# Output of a DFT surrogate (not first-principles results)

| formula | theory | remark | separation work [J m-2] |
|---|---|---|---|
| NbB (111) (CrB structure) covered by Ni (001) | ML-r2SCAN+rVV10 | this method failed a lab check | 4.8 |
| V(110) on SiO2(111) (α-cristobalite structure) | ML-r2SCAN+rVV10 | this method failed a lab check | 1.8 |